Estimated by a model fitted to DFT

tetragonal BaTiO3(100) with a cubic SrTiO3(110) overlayer by ML-predicted r2SCAN+rVV10 -> interface separation energy 1.52 J m⁻²
hexagonal Dy(0001) with a monoclinic Pt6Si5(001) overlayer by ML-predicted r2SCAN+rVV10 -> interface separation energy 4.16 J m⁻²
cubic Ge(111) with a C15 YRh2(111) overlayer by ML-predicted r2SCAN+rVV10 (remark: this method failed a lab check: work of separation) -> interface separation energy 2.8 J m⁻²
monoclinic Nb2Se3(10-1) with a hexagonal TaB2(10-11) overlayer by ML-predicted r2SCAN+rVV10 -> interface separation energy 0.82 J m⁻²